Estimated by a model fitted to DFT

Calculations on Si$_{Hf}$–Cu$_{Hf}$ in monoclinic HfO$_2$ [#14] with surrogate HSE06 yield a complex binding energy (positive = bound) for neutral pair from neutral constituents of 1.08 eV.
Calculations on P on C's site next to a vacancy of Si in 4H-SiC [P63mc] with estimated HSE06 (remark: shallow levels aren't counted) yield a (3-/2-) level relative to the valence band maximum of 2.78 eV.